{"formula": "Ca2Mg3Hg2S7", "sg": "P1, #1", "case": "carriers: holes", "xc": "ML-HSE06 with spin-orbit coupling where it matters, averaged at 300 K, over all directions", "mean hole mass in HSE06 [mₑ]": 1.72}
{"formula": "K2SiTeO6", "sg": "R3, #146", "xc": "ML-r²SCAN", "hole mass [m_e]": 15.1}
{"formula": "GaCuAgSnTe4", "sg": "P-1, #2", "xc": "ML-r²SCAN+rVV10", "hole mass [m_e]": 0.68}
{"formula": "Sr6In2O9", "sg": "Pmmn, #59", "xc": "ML-r²SCAN, averaged at 300 K, over all directions", "mean hole mass [mₑ]": 1.90}
{"formula": "TlMnGeBr5", "sg": "C2/c", "xc": "ML-r²SCAN+U+rVV10", "hole mass [m_e]": 1.22}
{"formula": "BrOCl", "sg": "P21/c", "xc": "ML-r²SCAN+rVV10", "hole mass [m_e]": 2.48}
{"formula": "Cs9Sr3Te9As5", "sg": "P2_1/m, #11", "xc": "ML-r²SCAN", "hole mass [m_e]": 2.92}
{"formula": "Si35C37", "sg": "P-4m2, #115", "xc": "ML-r²SCAN", "hole mass [m_e]": 0.69}
{"formula": "Gd2TiO5", "sg": "P-1, #2", "xc": "ML-r²SCAN", "hole mass [m_e]": 4.2}
{"formula": "K2CuCl5", "sg": "P4/mmm, #123", "xc": "ML-r²SCAN", "hole mass [m_e]": 1.02}
{"formula": "NdScTeO6", "sg": "P-31c, #163", "xc": "ML-r²SCAN", "hole mass [m_e]": 4.6}
{"formula": "CoFeO2(OH)2", "sg": "C2/m, #12", "xc": "ML-r²SCAN+rVV10", "hole mass [m_e]": 2.93}
{"formula": "SiGe2C6N9", "sg": "C2, #5", "xc": "ML-r²SCAN+rVV10", "hole mass [m_e]": 4.4}
{"formula": "Tl2Si(PO4)2", "sg": "P-3", "xc": "ML-r²SCAN", "hole mass [m_e]": 2.55}
{"formula": "SrVCr3O10", "sg": "Cmcm, #63", "xc": "ML-r²SCAN+U", "hole mass [m_e]": 7.8}
{"formula": "Y(IO3)3", "sg": "P2_1/c, #14", "xc": "ML-r²SCAN", "hole mass [m_e]": 6.1}
{"formula": "KTlRe2O8", "sg": "Pmn2_1, #31", "xc": "ML-r²SCAN", "hole mass [m_e]": 5.3}
{"formula": "Ac2H4Se", "sg": "R-3m", "xc": "ML-r²SCAN", "hole mass [m_e]": 0.77}
{"formula": "Cs7RbLi4Lu4Cl24", "sg": "I4cm, #108", "xc": "ML-r²SCAN+rVV10", "hole mass [m_e]": 4.1}
{"formula": "C20H39N5O7", "sg": "P1, #1", "xc": "ML-r²SCAN+rVV10", "hole mass [m_e]": 13.7}
{"formula": "Ba2GdNpO6", "sg": "Fm-3m, #225", "xc": "ML-r²SCAN", "hole mass [m_e]": 5.0}
{"formula": "CsLaSiO4", "sg": "P2_12_12_1, #19", "xc": "ML-r²SCAN", "hole mass [m_e]": 6.4}
{"formula": "C10H6Cl6CuO2", "sg": "C2/c, #15", "xc": "ML-r²SCAN+rVV10", "hole mass [m_e]": 12.1}
{"formula": "Cs2CdReGeCl3O6", "sg": "Pca2_1, #29", "xc": "ML-r²SCAN+rVV10", "hole mass [m_e]": 14.8}